A fitted model's guesses for known or invented materials (not calculations).

Crystal  Symmetry  Method  Remark  Result
β-Ga1.25Al0.75O3/β-In0.25Al0.75GaO3 heterostructure on a (001) β-Al0.75In0.25GaO3 substrate  -  an ML model of a dielectric-dependent hybrid+SOC  this method failed a lab check  valence band offset ΔEv (positive if lower in β-Al0.75In0.25GaO3) -0.01 eV
GaLiAsBr  P-3m1  ML-r2SCAN+rVV10  -  estimated VBM–CBM gap 1.21 eV
GeYTi2P2O2  P4mm  ML-HSE06  -  estimated VBM–CBM gap 0.00 eV
Sr2RaSbP  P-3m1  ML-r2SCAN+rVV10  -  effective mass of electrons 0.42 m₀
β-Ga1.75Al0.25O3/β-Al0.25In0.5Ga1.25O3 heterostructure on a (−201) β-Ga2O3 substrate  -  an ML model of a dielectric-dependent hybrid+SOC  this method failed a lab check  valence band offset ΔEv (positive if lower in β-Al0.25In0.5Ga1.25O3) -0.39 eV
Al3NiSiN5  P222_1  ML-r2SCAN  -  effective mass of electrons 4.6 m₀
amorphous Sb18Ge18Se64  -  ML-r2SCAN+rVV10  a learned potential made the glass  volumetric mass density 4.60 g cm⁻³
a-Ge55Si29Sb16 (at.%)  -  ML-r2SCAN  a learned potential made the glass  low-frequency dielectric constant 21.3
Be4CoPN2  P-6m2  ML-r2SCAN  -  bare plasma frequency ωpl 3.19 eV
Hf5TlN4  R-3m  ML-r2SCAN  -  bare plasma frequency ωpl 3.90 eV
PdNa3YO4  R3  ML-r2SCAN  -  estimated VBM–CBM gap 1.57 eV
amorphous Ti50Zn37Zr13  -  ML-r2SCAN  a learned potential made the glass  energy of formation -0.04 eV/atom